Surrogate-model predictions

Compound	Method	Remark	Result
Zr₂Ni(101)/KCuO₂(110) stack	ML-predicted r2SCAN+rVV10	this method failed a lab check: work of separation	work of separation per unit area 4.91 J/m2
P63mc AlN(0001)A on R-3m RbHoO2(0001)	ML-predicted r2SCAN+rVV10	-	work of separation per unit area 0.53 J/m2
RuAl(100)/TaB₂(101̄2) stack	ML-predicted r2SCAN+rVV10	-	work of separation per unit area 5.07 J/m2
RuAl(110)/Ni₂Si(101) stack	ML-predicted r2SCAN+rVV10	-	work of separation per unit area 4.41 J/m2
SrAgP(101̄0)/PbSb₂O₆(112̄0) stack	ML-predicted r2SCAN+rVV10	-	work of separation per unit area 0.96 J/m2
Zr₃AlN(010)/PtGe₂(101) stack	ML-predicted r2SCAN+rVV10	-	work of separation per unit area 3.87 J/m2
Im-3m Mo(100) on P-6m2 WN(10-10)	ML-predicted r2SCAN+rVV10	-	work of separation per unit area 3.74 J/m2
Ta₂Si(101)–Ni(111) interface	ML-predicted r2SCAN+rVV10	this method has passed no lab check, and failed one on pairs that react	interface separation energy 4.44 J/m2
SiTe₂(0001)/TaB(111) stack	ML-predicted r2SCAN+rVV10	-	work of separation per unit area 1.79 J/m2
R-3m Pt2Te3(0001) on F-43m AlAs(111)A	ML-predicted r2SCAN+rVV10	this method failed a lab check: work of separation	work of separation per unit area 0.64 J/m2
InTaO₄(110)/SiO₂(001) [P4₁2₁2] stack	ML-predicted r2SCAN+rVV10	-	work of separation per unit area 2.2 J/m2
SrPd₅(101̄0)/MgGeAs₂(110) stack	ML-predicted r2SCAN+rVV10	this method failed a lab check: work of separation	work of separation per unit area 2.92 J/m2
NbSi₂(101̄0)/Nb₃S₄(101̄0) stack	ML-predicted r2SCAN+rVV10	-	work of separation per unit area 2.58 J/m2
P63/mmc Zr(0001) on F-43m CdSe(111)A	ML-predicted r2SCAN+rVV10	this method failed a lab check: work of separation	work of separation per unit area 2.57 J/m2
SrNbO₃(010)/SrSnO₃(010) stack	ML-predicted r2SCAN+rVV10	this method failed a lab check: work of separation	work of separation per unit area 3.28 J/m2
Ti₅Se₄(100)/RhTe(101̄0) stack	ML-predicted r2SCAN+rVV10	-	work of separation per unit area 0.6 J/m2
AgLaOS(102)/Ge(100) stack	ML-predicted r2SCAN+rVV10	-	work of separation per unit area 1.31 J/m2
Hf₃AlN(001)/TbZn(110) stack	ML-predicted r2SCAN+rVV10	-	work of separation per unit area 2.71 J/m2
YZn(110)/MnSe(100) stack	ML-predicted r2SCAN+rVV10	this method failed a lab check: work of separation	work of separation per unit area 1.62 J/m2
NdSe(100)/BiCuS₂(001) stack	ML-predicted r2SCAN+rVV10	this method failed a lab check: work of separation	work of separation per unit area 1.38 J/m2
Os(0001)/ScAs(100) stack	ML-predicted r2SCAN+rVV10	-	work of separation per unit area 2.57 J/m2
I4/mmm NbPd3(112) on R-3m CdCl2(0001)	ML-predicted r2SCAN+rVV10	this method failed a lab check: work of separation	work of separation per unit area 0.54 J/m2
Nb₃S₄(112̄0)/Zr₂InN(0001) stack	ML-predicted r2SCAN+rVV10	-	work of separation per unit area 2.82 J/m2
GaO₂H(100)/RuAl₂(111) stack	ML-predicted r2SCAN+rVV10	-	work of separation per unit area 1.33 J/m2